Cu2AgZn (Pmmn), (010) surface by ML-RPBE => adsorption energy of H by RPBE 0.03 eV
BeAgCu3Y(10-11) surface (R3m) by ML-RPBE => adsorption energy of CO by RPBE -1.21 eV
NbPt3Al2 (P-3m1), (0001) surface by an ML model of the study of adsorption in HSE06+D4 (starting from r2SCAN's structures) => adsorption energy of OH by HSE06+D4 -0.01 eV
Na3Ni2O6 (C2/m), (100) surface by ML-RPBE => adsorption energy of CO by RPBE -0.59 eV
HfZr$_5$AsSN$_4$ (Fmm2), (010) surface by ML-RPBE => adsorption energy of N by RPBE 0.08 eV
SrCaPd$_2$Ga$_2$ (P$\bar{3}$m1), (10$\bar{1}$0) surface by ML-RPBE => adsorption energy of O by RPBE -1.31 eV
plutonyl sulfate (PuO$_2$(SO$_4$)) (C2/c), (11$\bar{1}$) surface by an ML model of the study of adsorption in HSE06+D4 (starting from r2SCAN's structures) => adsorption energy of OH by HSE06+D4 2.20 eV
AlIr$_3$B (Pm$\bar{3}$m), (111) surface by ML-RPBE => adsorption energy of N by RPBE -0.33 eV
NaCl-type gadolinium phosphide, (100) surface by an ML model of the study of adsorption in HSE06 (starting from r2SCAN's structures) => adsorption energy of CO by HSE06 -0.46 eV
Hf$_3$TiIn (Cmcm), (130) surface by ML-RPBE => adsorption energy of H by RPBE -1.03 eV
TiGeO$_4$ (I4$_1$/a), (001) surface by ML-r²SCAN => adsorption energy of O by r2SCAN 3.26 eV
Ba$_3$Hf$_2$O$_7$ (I4/mmm), (001) surface by ML-RPBE => adsorption energy of Cl by RPBE 0.12 eV
NiPdRh (P4/nmm), (001) surface by ML-RPBE => adsorption energy of H by RPBE -0.18 eV
La$_9$In$_3$C$_2$ (P$\bar{3}$m1), (0001) surface by ML-r²SCAN => adsorption energy of NH3 by r2SCAN -0.90 eV
Fe3Co5NbGaSi2 (Pmn21), (010) surface by ML-RPBE => adsorption energy of H by RPBE -0.57 eV
Na$_3$Fe$_2$S$_4$ (Pnma), (015) surface by ML-RPBE => adsorption energy of O by RPBE 1.11 eV